Predictions of a model fitted to DFT (not calculations)

Calculations on Li2CuPS4 in P-1 with ML-r2SCAN yield a predicted minimum direct band gap of 2.3 eV.
With ML-PBE0, we obtain for BeBr2 (beryllium bromide) in P213 a predicted minimum direct band gap of 7.2 eV.
Calculations on BaCd2Se3 in Imm2 with ML-r2SCAN yield a predicted minimum direct band gap of 1.6 eV.
With ML-r2SCAN, we obtain for Fe3TePbSe3S12 in R3m a predicted minimum direct band gap of 0.6 eV.
With ML-HSE06, we obtain for InTi2VO5Br in P1 a predicted minimum direct band gap of 1.7 eV.
With ML-r2SCAN, we obtain for Co2ZnO3 in P-3m1 a predicted minimum direct band gap of 1.2 eV.
With ML-HSE06, we obtain for Sn3Sb(PO4)6 in R3 a predicted minimum direct band gap of 1.2 eV.
With ML-r2SCAN+rVV10, we obtain for Ba4Tm2Al2Cd2In2S15 in P-1 (remark: 4f levels left out) a predicted minimum direct band gap of 2.6 eV.
Calculations on Li8Sc3Ti4AlO16 in P-1 with ML-r2SCAN+U yield a predicted minimum direct band gap of 1.2 eV.
With ML-r2SCAN+rVV10, we obtain for TcI2F2 in Immm a predicted minimum direct band gap of 1.1 eV.
With ML-r2SCAN, we obtain for Ag2ZnF4 in Fd-3m a predicted minimum direct band gap of 1.3 eV.
Calculations on MgZnMnF6 in P42nm with ML-HSE06 yield a predicted minimum direct band gap of 5.0 eV.
Calculations on Ag3NaPu2S6 in C2/m with ML-r2SCAN+rVV10 yield a predicted minimum direct band gap of 0.4 eV.
With ML-HSE06, we obtain for Cs2CP in P-42c a predicted minimum direct band gap of 1.5 eV.
With ML-r2SCAN+rVV10, we obtain for AlCd4Ag2BO8 in Cmmm a predicted minimum direct band gap of 0.7 eV.
With ML-r2SCAN+rVV10, we obtain for Cs3Sn6P in P41 a predicted minimum direct band gap of 1.0 eV.
Calculations on P4Se10 in P63mc with ML-r2SCAN+rVV10 yield a predicted minimum direct band gap of 1.6 eV.
Calculations on SrYAgTe3 in C2/m with ML-HSE06 yield a predicted minimum direct band gap of 1.2 eV.
With ML-HSE06, we obtain for Sr6As3ClF2 in P-3m1 a predicted minimum direct band gap of 2.0 eV.
With ML-r2SCAN+rVV10, we obtain for Ti4Zn4Bi6O21 in P21/c a predicted minimum direct band gap of 2.5 eV.
With ML-HSE06, we obtain for C11H9F2NPb3 in P21 a predicted minimum direct band gap of 3.7 eV.
Calculations on ErCrF6 in Fm-3m with ML-r2SCAN+U+rVV10 (remark: 4f levels left out) yield a predicted minimum direct band gap of 4.1 eV.
With ML-HSE06, we obtain for SrZnCuAsO6 in P21212 a predicted minimum direct band gap of 2.5 eV.
Calculations on NaAc(NH2)4 in P1 with ML-HSE06 yield a predicted minimum direct band gap of 3.7 eV.